Machine-learning estimates for real and hypothetical materials (not first-principles results).

We ran ML-r2SCAN on glassy Ti–Zr–B (73 at.% Ti, 25 at.% Zr and 2 at.% B) (remark: a learned potential made the glass) and found that its energy of formation ΔEf is 0.1 eV per atom.
We ran ML-r²SCAN+rVV10 on amorphous Ga58Sb28In14 oxide (remark: a learned potential made the glass) and found that its energy of formation ΔEf is -1.8 eV per atom.
We ran ML-r2SCAN on glassy Ba–Y (73 at.% Ba and 27 at.% Y) (remark: a learned potential made the glass) and found that its energy of formation ΔEf is 0.0 eV per atom.
When Ni–Se glass (9 at.% Ni and 91 at.% Se) is calculated with ML-r²SCAN+rVV10 (remark: a learned potential made the glass), the energy of formation ΔEf is 0.0 eV per atom.
When niobium tantalum oxide glass (Ta/(Nb+Ta) = 0.36) is calculated with ML-r²SCAN+rVV10 (remark: a learned potential made the glass), the energy of formation ΔEf is -2.9 eV per atom.
When amorphous Hf54N36Zr5Al5 oxide is calculated with ML-r²SCAN+rVV10 (remark: a learned potential made the glass), the energy of formation ΔEf is -3.0 eV per atom.
When Zn-Sn-In-O glass (cation ratio Zn:Sn:In = 36:34:30) is calculated with ML-r²SCAN+rVV10 (remark: a learned potential made the glass), the energy of formation ΔEf is -1.7 eV per atom.
We ran ML-r²SCAN+rVV10 on amorphous Al61Mg20Si19 oxide (remark: a learned potential made the glass) and found that its energy of formation ΔEf is -3.1 eV per atom.
We ran ML-r2SCAN on glassy Ni–Ta (66 at.% Ni and 34 at.% Ta) (remark: a learned potential made the glass) and found that its energy of formation ΔEf is -0.1 eV per atom.
When glassy Ni–Hf–Si–B (64 at.% Ni, 16 at.% Hf, 16 at.% Si and 4 at.% B) is calculated with ML-r2SCAN (remark: a learned potential made the glass), the energy of formation ΔEf is -0.4 eV per atom.
When amorphous Zr41Fe49Ni10 is calculated with ML-r2SCAN (remark: a learned potential made the glass), the energy of formation ΔEf is 0.0 eV per atom.
We ran ML-r²SCAN+rVV10 on amorphous Ga49Zr38Ge13 oxide (remark: a learned potential made the glass) and found that its energy of formation ΔEf is -2.6 eV per atom.
We ran ML-r²SCAN+rVV10 on amorphous Hf62Al38 oxynitride with 44% N (remark: a learned potential made the glass) and found that its energy of formation ΔEf is -2.6 eV per atom.
When Li-Hf-O-N glass (cation ratio Li:Hf = 53:47, N/(N+O) = 0.22) is calculated with ML-r²SCAN+rVV10 (remark: a learned potential made the glass), the energy of formation ΔEf is -2.8 eV per atom.
We ran ML-r²SCAN+rVV10 on SnZnMgOx glass (Sn:Zn:Mg = 47:36:17) (remark: a learned potential made the glass) and found that its energy of formation ΔEf is -1.9 eV per atom.
We ran ML-r²SCAN+rVV10 on AlSiWOx glass (Al:Si:W = 85:9:6) (remark: a learned potential made the glass) and found that its energy of formation ΔEf is -3.1 eV per atom.